Estimates, from a fitted model

Table. ML-estimated E_g [electron volts].
NaGe3As3 is 1.64
TlYb(AsS3)2 is 1.63
MgZn3S3O13 is 6.31
Ru0.9Pd0.1OF3 is 1.09
GaZn2Se is 1.38
K6V2.78Nb1.22Se22 is 1.27
K0.6Na0.4Cl is 8.25
triclinic V2Bi3.6Sb0.4O11 (P-1, #2) is 2.17
LaCu3Te3 is 0.53
AgCoGaS3 is 1.90
SnEuRbS4 is 1.57
V0.4Nb0.6Fe0.9Sb is 0.36
Zr3Si2Sn3O13 is 3.43
NaAg3Te2 is 0.75
Tl2TiBr6 (Fm-3m) is 1.73
Sr4HoO(BO3)3 is 5.97